formula & space group & case & method & average lattice thermal conductivity κL at 300 K without isotope scattering (Boltzmann transport equation, r2SCAN) [W/(m·K)] \\
\hline
Ca1 Ga2 O4 & Fd-3m & temperature: 300 & ML-DFT-r2SCAN & 6 \\